Output of a DFT surrogate for materials that may not exist:

At the ML-DFT-r2SCAN level, the orthorhombic LaBi3O6 (041) surface (space group Cmcm) shows an ionisation energy of 5.0 eV.

According to ML-r²SCAN+rVV10, orthorhombic HoMnPS (space group Pmn2_1) has a shear modulus G of 44 GPa.

According to ML-DFT-r2SCAN, Ca2Hf3In2Ga2O14 (space group C2/m) has a static dielectric constant ε0 of 21.

At the ML model of a learned potential level, amorphous Te0.64Se0.31Sb0.05 shows a density of 5.5 g/cm³.

According to ML-r²SCAN+rVV10, F-43m AlP(100) on F-43m BN(111)B, fit 2 (remark: this method failed a lab check) has a separation work of 3.2 J m⁻².

At the ML-r²SCAN with hybrid band edges level, the single-layer tungsten disulfide/a-Sc0.6Al0.4O1.5 interface (remark: a learned potential made the glass; this method failed a lab check) shows a CBO (insulator − the semiconductor) of 2.3 eV.

According to an ML model of a dielectric-dependent hybrid with spin–orbit coupling, a β-Al0.25In0.25Ga1.5O3/β-(AlxGa1−x)2O3 (x = 0.375) heterostructure (substrate: β-Al0.25Ga1.75O3(010)) (remark: this method failed a lab check) has a VBO (first layer − the second layer) of 0.0 eV.

At the ML-r²SCAN+rVV10 level, a neutral La vacancy defect in rhombohedral CaLaPTe (space group R3m) (La-rich) shows a formation energy of 7.5 eV.

According to ML-DFT-HSE06, ZrAg6Ge4 (space group P2/m) has a predicted electronic band gap of 0.0 eV.

At the ML-DFT-r2SCAN level, largely disordered PtY deposited on a-Al2O3 (remark: a learned potential made the glass; this method failed a lab check) shows an effective work function of the metal on the dielectric of 3.4 eV.

At the ML-DFT-HSE06 level, the orthorhombic Be3Se2S (010) surface (space group Cmc2_1) (from the bulk band edges) shows an ionisation energy of 6.6 eV.

At the ML-r²SCAN+rVV10 level, orthorhombic BaMnSc2S5 (space group Pmc2_1) (at 300 K) shows a kL (no isotope scattering) of 1.8 W/m·K.

At the ML-r²SCAN+rVV10 level, Pm-3m PrHg(100) on P-4m2 Si3Ge(210) [diamond structure (310)] (remark: this method failed a lab check) shows a separation work of 2.7 J m⁻².

According to ML-DFT-r2SCAN, monoclinic KAgAc2F8 (space group P2/m) has a CBM effective mass of 0.7 mₑ.

According to ML-DFT-HSE06, triclinic InGa5Bi2Pb3S14 (space group P-1) has an electronic dielectric constant of 7.3.

According to ML-r²SCAN+rVV10, hexagonal NpMoSe2S2 (space group P-6m2) (at 300 K) has a kL (no isotope scattering) of 21 W/m·K.

At the ML-r²SCAN+rVV10 level, trigonal BiAs2 (space group P-3m1) shows a plasma energy of 2.1 eV.

At the ML-DFT-r2SCAN level, amorphous SiO2/HfO2 with an oxide layer of Sn, at 3.6×10¹⁴ cations/cm² (remark: a learned potential made the glass; this method failed a lab check; the HfO2 is largely crystalline) shows a threshold voltage shift ΔVth of -0.02 V.

According to ML-DFT-r2SCAN, the orthorhombic KB2C5N (001) surface (space group Pnma) has an ionisation energy of 1.9 eV.

At the ML-HSE06 with spin–orbit coupling level, an In0.5625Al0.0625Ga0.375As/Zn0.125Mg0.875S0.875Te0.125 heterostructure (substrate: GaAs(001)) (remark: this method failed a lab check) shows a VBO (first layer − the second layer) of 1.7 eV.

According to ML-DFT-r2SCAN, the Chevrel-phase SrMo6S8 (10-11) surface has a WF of 4.2 eV.

According to ML-DFT-r2SCAN, orthorhombic Mg5Be5Hg2I24 (space group I222) has a formation energy per atom of -0.8 eV/atom.

According to ML-r²SCAN+rVV10, amorphous Hf0.59Zr0.23Al0.18O1.91 (remark: a learned potential made the glass) has a Young's modulus E of 149 GPa.

According to ML-r²SCAN+rVV10, amorphous Ge0.77S0.18Sn0.05 (remark: a learned potential made the glass) has a density of 4.9 g/cm³.